Wherever a method is named below, the value is a machine-learned estimate of what it would give, not a calculation or measurement. Some random noise has been added.

Property: relaxed interfacial work of separation; system: Hf(0001)/Ta2C(01-11) (anti-CdI2 structure) with 7.7 atoms/nm² of Ti between film and substrate (remark: this method has passed no lab check, and failed one on pairs that react); ML-predicted r2SCAN+rVV10 value: 4.1 J/m2.
For delafossite-type PtCoO2(01-12) covered first with 0.89 ML of N and then with Pt(001) (remark: not checked against measurements), the work of adhesion (energy per area to part the interface into relaxed surfaces, leaving the impurity where the energy is lower) expected from ML-predicted r2SCAN is 0.25 J/m2.
This section concerns a vacancy on the Al sublattice with Ba on the Al sublattice as its nearest neighbour in α-Al2O3, whose binding energy (neutral pair relative to its separate neutral parts, positive if bound) in ML-predicted HSE06 is about 0.88 eV.
Evaluating the dopant segregation energy (positive if the dopant prefers the semiconductor interior to every interface site) for one H atom in an interstitial position at the Ti3Rh5/Si(110) interface (remark: an idealized interface) with ML-predicted r2SCAN gives about -1.67 eV.
Property: work of separation after relaxation; system: In(101) on C40-type TaSi2(11-21) with Ti at 10.4 atoms per nm² where the two meet (remark: this method has passed no lab check, and failed one on pairs that react); ML-predicted r2SCAN+rVV10 value: 2.5 J/m².
With exchange and correlation described by ML-predicted HSE06, the binding energy (cost of moving the two defects far apart, all species neutral) for an interstitial Sc atom paired with the Cd_B substitutional defect at nearest-neighbour distance in BN (F-43m) is 5.3 eV.
Entry for the defect in silicon made by adding the Ni interstitial to a vacancy decorated with one Sb on adjacent substitutional sites: ML-predicted HSE06 neutral-interstitial binding energy = 3.39 eV.
The interface segregation energy (lowest-energy interface site minus semiconductor bulk site) that ML-predicted r2SCAN assigns to Se on a host lattice site at the interface of SiGe(001) with an overlayer of ZrGe2 (remark: an idealized interface) is -1.2 eV.
When a single S interstitial at the interface of Yb on SiGe(001) (remark: an idealized interface) is treated with ML-predicted r2SCAN, the best-site segregation energy (interface minus semiconductor interior) is -7.0 eV.
The binding energy (neutral pair relative to its separate neutral parts, positive if bound) for Bi at a site normally held by Si and an extra W atom between lattice sites in adjacent positions in the silicon lattice, according to ML-predicted HSE06, is 0.1 eV.
This section concerns an overlayer of Pb(111) on La2SiO5(100) (X1 oxyorthosilicate structure) with 5.7 atoms/nm² of C at the buried interface (remark: this method failed a lab check: a work of adhesion's change between two substrates), whose film-substrate work of separation (including relaxation, with the impurity remaining on the surface where it is more stable) in ML-predicted r2SCAN+rVV10 is 0.4 J/m2.
Turning to Au at an interstitial site at the plane of contact between Rh and Ge(110) (remark: an idealized interface), the ML-predicted r2SCAN segregation energy (final minus initial energy as the dopant leaves the semiconductor interior for the best interface site) amounts to about -2.3 eV.
According to ML-predicted r2SCAN, the dopant segregation energy (best interface site relative to the semiconductor interior, negative if the interface is preferred) for the AuCu3 (relaxed from COD 9013496)/Si(001) interface with the S_i defect (remark: an idealized interface) equals -0.6 eV.
